InGaAs (87.5% In)/In0.5625Al0.4375As0.6875Sb0.3125 heterojunction, (110) orientation, at the in-plane lattice constant of In0.25Ga0.75As | ML-HSE06+SOC (remark: this method failed a lab check) | valence-band edge of the first layer above that of the second layer -0.15 eV
InGaAs (62.5% In)/Al0.875Ga0.125As0.125Sb0.875 heterojunction, (110) orientation, at the in-plane lattice constant of InP | ML-HSE06+SOC (remark: this method failed a lab check) | valence-band edge of the first layer above that of the second layer -0.40 eV
GaSb/In0.375Al0.625As0.6875Sb0.3125 heterojunction, (001) orientation, at the in-plane lattice constant of InP | ML-HSE06+SOC (remark: this method failed a lab check) | valence-band edge of the first layer above that of the second layer 0.78 eV
In0.0625Al0.625Ga0.3125N/AlN heterojunction, (10−10) orientation, at the in-plane lattice constant of GaN | ML-HSE06+SOC (remark: this method failed a lab check) | valence-band edge of the first layer above that of the second layer 0.29 eV
InAs0.1875P0.8125/Zn0.5Hg0.5Se on InP(001) | ML-HSE06+SOC (remark: this method failed a lab check) | valence-band edge of the first layer above that of the second layer 0.12 eV
Al0.25Ga0.75As0.4375Sb0.5625/Al0.625Ga0.375As0.5625P0.4375 heterojunction, (001) orientation, at the in-plane lattice constant of GaAs | ML-HSE06+SOC (remark: this method failed a lab check) | valence-band edge of the first layer above that of the second layer 1.14 eV
In0.6875Ga0.3125As0.5625Sb0.4375/GaSb on AlAs0.375Sb0.625(110) | ML-HSE06+SOC (remark: this method failed a lab check) | valence-band edge of the first layer above that of the second layer -0.25 eV
InP0.5Sb0.5/AlAs0.5Sb0.5 on ZnS0.25Te0.75(110) | ML-HSE06+SOC (remark: this method failed a lab check) | valence-band edge of the first layer above that of the second layer 0.55 eV
MgSTe (81.25% Te)/Hg0.5Cd0.5Se0.0625Te0.9375 heterojunction, (110) orientation, at the in-plane lattice constant of CdTe | ML-HSE06+SOC (remark: this method failed a lab check) | valence-band edge of the first layer above that of the second layer -0.84 eV
GaPSb (81.25% Sb)/MgSSe (81.25% Se) heterojunction, (001) orientation, at the in-plane lattice constant of InAs | ML-HSE06+SOC (remark: this method failed a lab check) | valence-band edge of the first layer above that of the second layer 2.26 eV
Al0.25Ga0.75N/In0.1875Ga0.8125N on Al0.5Ga0.5N(10−10) | ML-HSE06+SOC (remark: this method failed a lab check) | valence-band edge of the first layer above that of the second layer -0.47 eV
InGaN (18.75% In)/AlGaN (56.25% Al) heterojunction, (10−10) orientation, at the in-plane lattice constant of GaN | ML-HSE06+SOC (remark: this method failed a lab check) | valence-band edge of the first layer above that of the second layer 0.51 eV
In0.5Ga0.5P/Al0.8125Ga0.1875As on GaAs(001) | ML-HSE06+SOC (remark: this method failed a lab check) | valence-band edge of the first layer above that of the second layer -0.02 eV
Al0.125Ga0.875As0.5625Sb0.4375/InAs0.25P0.75 on InP(001) | ML-HSE06+SOC (remark: this method failed a lab check) | valence-band edge of the first layer above that of the second layer 0.58 eV
AlP0.375Sb0.625/Hg0.25Cd0.75S on In0.8125Ga0.1875As(110) | ML-HSE06+SOC (remark: this method failed a lab check) | valence-band edge of the first layer above that of the second layer 1.21 eV
InGaAs (43.75% In)/GaAsP (18.75% P) heterojunction, (001) orientation, at the in-plane lattice constant of GaAs | ML-HSE06+SOC (remark: this method failed a lab check) | valence-band edge of the first layer above that of the second layer 0.23 eV
In0.5Ga0.5As0.125Sb0.875/InGaAs (75% In) heterojunction, (001) orientation, at the in-plane lattice constant of InAs0.875Sb0.125 | ML-HSE06+SOC (remark: this method failed a lab check) | valence-band edge of the first layer above that of the second layer 0.50 eV
SiGe (28.125% Ge)/Si0.09375Ge0.84375Sn0.0625 heterojunction, (001) orientation, at the in-plane lattice constant of GaP | ML-HSE06+SOC (remark: this method failed a lab check) | valence-band edge of the first layer above that of the second layer -0.83 eV
InGaAs (81.25% In)/InAs heterojunction, (110) orientation, at the in-plane lattice constant of InP | ML-HSE06+SOC (remark: this method failed a lab check) | valence-band edge of the first layer above that of the second layer -0.07 eV
In0.3125Ga0.6875As0.8125Sb0.1875/ZnMgSe (43.75% Zn) heterojunction, (001) orientation, at the in-plane lattice constant of In0.75Al0.25As | ML-HSE06+SOC (remark: this method failed a lab check) | valence-band edge of the first layer above that of the second layer 1.53 eV
AlGaSb (62.5% Al)/GaP heterojunction, (001) orientation, at the in-plane lattice constant of InAs | ML-HSE06+SOC (remark: this method failed a lab check) | valence-band edge of the first layer above that of the second layer 0.21 eV
GaSb/AlAsSb (75% Sb) heterojunction, (001) orientation, at the in-plane lattice constant of In0.25Al0.75Sb | ML-HSE06+SOC (remark: this method failed a lab check) | valence-band edge of the first layer above that of the second layer 0.50 eV
In0.6875Ga0.3125As0.8125Sb0.1875/MgSe0.6875Te0.3125 on In0.875Ga0.125As(001) | ML-HSE06+SOC (remark: this method failed a lab check) | valence-band edge of the first layer above that of the second layer 1.28 eV
Ge/InGaP (31.25% In) heterojunction, (001) orientation, at the in-plane lattice constant of GaAs | ML-HSE06+SOC (remark: this method failed a lab check) | valence-band edge of the first layer above that of the second layer 0.94 eV
In0.375Al0.625As0.1875P0.8125/ZnSSe (87.5% Se) heterojunction, (001) orientation, at the in-plane lattice constant of GaAs0.875Sb0.125 | ML-HSE06+SOC (remark: this method failed a lab check) | valence-band edge of the first layer above that of the second layer 0.29 eV
SiGe (21.875% Ge)/Si heterojunction, (001) orientation, at the in-plane lattice constant of Si0.9375Ge0.0625 | ML-HSE06+SOC (remark: this method failed a lab check) | valence-band edge of the first layer above that of the second layer 0.20 eV
Al0.5625Ga0.4375Sb/In0.4375Ga0.5625As0.75Sb0.25 on GaAs0.125P0.875(001) | ML-HSE06+SOC (remark: this method failed a lab check) | valence-band edge of the first layer above that of the second layer 0.37 eV
In0.0625Al0.25Ga0.6875As0.125P0.875/InAs heterojunction, (001) orientation, at the in-plane lattice constant of In0.375Al0.625As | ML-HSE06+SOC (remark: this method failed a lab check) | valence-band edge of the first layer above that of the second layer -0.41 eV
SiGe (90.625% Ge)/SiGe (15.625% Ge) heterojunction, (001) orientation, at the in-plane lattice constant of ZnSe | ML-HSE06+SOC (remark: this method failed a lab check) | valence-band edge of the first layer above that of the second layer 0.48 eV
InGaAs (43.75% In)/In0.5Al0.1875Ga0.3125P heterojunction, (001) orientation, at the in-plane lattice constant of Si | ML-HSE06+SOC (remark: this method failed a lab check) | valence-band edge of the first layer above that of the second layer 0.74 eV
InAlAs (31.25% In)/ZnTe heterojunction, (001) orientation, at the in-plane lattice constant of In0.375Ga0.625As | ML-HSE06+SOC (remark: this method failed a lab check) | valence-band edge of the first layer above that of the second layer -0.49 eV
HgMgS (43.75% Hg)/AlAs heterojunction, (110) orientation, at the in-plane lattice constant of In0.25Al0.75P | ML-HSE06+SOC (remark: this method failed a lab check) | valence-band edge of the first layer above that of the second layer -1.03 eV